Estimated by a model fitted to DFT

{"compound": "tetragonal NbAs (001)/cubic Laves phase YPt2 (100) interface", "method": "ML-predicted r²SCAN+rVV10", "work of separation [J/m^2]": 3.63}
{"compound": "hexagonal TaS2 (0001)/cubic LaSn3 (111) interface", "method": "ML-predicted r²SCAN+rVV10", "work of separation [J/m^2]": 1.29}
{"compound": "Fm-3m TaN(100) on Im-3m Cr(110)", "method": "ML-predicted r²SCAN+rVV10", "work of separation [J/m^2]": 3.01}
{"compound": "FeB-type ZrGe (001)/tetragonal MoSi2 (110) interface", "method": "ML-predicted r²SCAN+rVV10", "work of separation [J/m^2]": 2.73}
{"compound": "tetragonal Ta2Si (211)/cubic CdTe (110) interface", "method": "ML-predicted r²SCAN+rVV10", "remark": "this method failed a lab check: work of separation", "work of separation [J/m^2]": 1.43}
{"compound": "body-centered cubic Ra (110)/rhombohedral RbLaO2 (0001) interface", "method": "ML-predicted r²SCAN+rVV10", "remark": "this method failed a lab check: work of separation", "work of separation [J/m^2]": 0.17}
{"compound": "I4/mcm V5Si3(100) on Fm-3m LaS(100)", "method": "ML-predicted r²SCAN+rVV10", "work of separation [J/m^2]": 2.17}
{"compound": "orthorhombic Cu3Sn (100)/rhombohedral Al2O3 (0001) interface", "method": "ML-predicted r²SCAN+rVV10", "remark": "this method failed a lab check: work of separation", "work of separation [J/m^2]": 0.92}